Surrogate-model predictions

Formula, Method, Work of separation [J/m²]
tetragonal CdZnTe₂ (100) [zincblende (110)] covered by orthorhombic SrV₂O₆ (100), ML-r2SCAN+rVV10, 0.22